Rough figures, taken from calculations and perturbed at random

Formula & Space group & System & Theory & Remark & Result \\
\hline
corundum (Al2O3) & - & complex of Si replacing Al and a vacant O site & approximate HSE & Si_Al–v_O can rearrange into a lower defect; some electrons of Si_Al(-2) may be the host's own & association energy (energy cost of separating the pair) for Si_Al′′ + Va_O^× ⇌ (Si_Al-Va_O)′′ 2.64 eV \\
alpha-GaN & - & complex of Al replacing Ga and F replacing N & approximate HSE & - & association energy (energy cost of separating the pair) for neutral defects 0.79 eV \\
monoclinic HfO2 & P21/c & complex of Mg replacing Hf and Ti replacing Hf & approximate HSE & - & association energy (energy cost of separating the pair) for Mg_Hf′′ + Ti_Hf^× ⇌ (Mg_Hf-Ti_Hf)′′ 0.3 eV \\
low quartz (SiO2) & - & complex of As replacing Si and Sn replacing Si & approximate HSE & - & association energy (energy cost of separating the pair) for neutral defects 0.45 eV \\
SiC & F-43m & interstitial Ti (Ti_i) diffusion, 3C, net charge +4 & approximate r²SCAN & - & 3D migration barrier 3.04 eV \\
monoclinic ZrO2 & P21/c & Al on Zr's site next to Ga on Zr's site & approximate HSE & - & association energy (energy cost of separating the pair) for Al_Zr′ + Ga_Zr′ ⇌ (Al_Zr-Ga_Zr)′′ -0.06 eV \\
AlN & P63mc & La migration by the vacancy mechanism, wurtzite, on Al's site, paired with a vacancy of Al, charge -3 & approximate r²SCAN & - & migration energy barrier Em parallel to the (0 0 1) plane 3.11 eV \\
α-CaF2 & - & O replacing F & approximate HSE & the host may rearrange around O_F(+2); the host may rearrange around O_F(+1) & E(+2/+1) - E_VBM 1.32 eV \\